Working with Nb0.86Co0.95Ni0.05As? Remember its ML-estimated Debye temperature Θ_D is 330 kelvin.

Ba0.42Sb11.3Sn0.7O4 / ML-estimated compressional wave velocity / 3.28 km/s

The room-temperature ML-estimated Debye temperature in Ba0.017Sr0.833In4Sb12 is 207 K.

Re: ML-estimated resistivity of EuCu2Si0.39Ge1.61
It's 53 μΩ cm.